Fm-3m Pt(111) on P4/nmm LaCuOSe(100) by ML-r²SCAN+rVV10 with HSE06 band edges (remark: this method failed a lab check) -> n-SBH 1.97 eV
CuS6Cl2 (C2/m) by ML-r²SCAN and r²SCAN+rVV10 -> ε(0) 7.0
Au3 Ba9 Ir1 Nb3 (Pm-3n), pair of Ir_Nb and Nb_Ir antisite defects, charge: 0 by ML-r²SCAN -> site-exchange energy for two neighboring atoms 0.84 eV
zinc hexafluoroantimonate (P-1) by ML-r²SCAN and r²SCAN+rVV10 -> ε∞ 2.24
Cu1 O3 Ta1(10-11) (R-3), from the bulk band edges by ML-r²SCAN -> ionisation energy 5.55 eV
Fe0.55Co0.32Lu0.13 glass by ML-r²SCAN (remark: a learned potential made the glass) -> ΔE_form 0.01 eV per atom
Ti0.8Zr0.2O2 gate dielectric on Si by ML-r²SCAN with hybrid band edges (remark: a learned potential made the glass; this method failed a lab check) -> barrier height for electrons going from Si to Ti0.8Zr0.2O2 0.18 eV
β-Al1.25In0.25Ga0.5O3/β-Al0.25In0.5Ga1.25O3 on β-Al0.25Ga1.75O3(−201) by an ML model of a dielectric-dependent hybrid+SOC (remark: this method failed a lab check) -> barrier height for electrons going from β-Al1.25In0.25Ga0.5O3 to β-Al0.25In0.5Ga1.25O3 -0.83 eV
S2 Sr1 Te1 (P42/m) by ML-HSE -> predicted energy gap 1.84 eV
Ga2 Mg1 Ni2(010) (C222) by ML-r²SCAN -> E_ads(O) from r2SCAN -0.74 eV
ZrCu5 on Ge(111) by ML-r²SCAN with HSE06 band edges (remark: this method failed a lab check) -> n-SBH 0.41 eV
Ni2 Si1 Zr1 (R-3m), pair of Ni_Si and Si_Ni antisite defects, charge: 0 by ML-r²SCAN -> site-exchange energy for two neighboring atoms 1.70 eV
F26 Kr1 Pa4 Pd1 (P1) by ML-r²SCAN+rVV10 -> K0 20.7 GPa
Na2ThBr6 (C2/m) by ML-r²SCAN+U -> K0 12.1 GPa
tellurium (P3121), O_Te, in the growth that favours it most by ML-r²SCAN+rVV10 with HSE06 band edges (remark: further charges may be stable) -> formation energy with the Fermi level at midgap 1.41 eV
Nb2Se on GaN(10-10) by ML-r²SCAN with HSE06 band edges (remark: this method failed a lab check) -> n-SBH 0.86 eV
Ag1 Cu1 Li2 S2(010) (Ibam), from the bulk band edges by ML-HSE -> ionisation energy 5.22 eV
Ge1 Ni9 Th2 (Cmmm) by ML-r²SCAN -> plasma frequency 2.79 eV
Y0.43Si0.32Al0.25O1.66 glass by ML-r²SCAN (remark: a learned potential made the glass) -> energy of formation per atom -3.37 eV per atom
Ge1 Sc1 Se3 (R-3), neutral V_Sc, Sc-rich by ML-r²SCAN+rVV10 -> formation energy E_f 7.48 eV
amorphous Si49W45Zr6 oxide by ML-r²SCAN+rVV10 (remark: a learned potential made the glass) -> volumetric mass density 4.01 g/cm^3
Mg0.61Cu0.25Ir0.14 glass by ML-r²SCAN (remark: a learned potential made the glass) -> volumetric mass density 5.17 g/cm^3
Am1 Cs1 S1 Se2 Zn1 (Cmcm) by ML-r²SCAN -> plasma frequency 1.05 eV
Na4 O7 V2 (P63/mmc) by ML-r²SCAN -> conduction-band effective mass 8.8 mₑ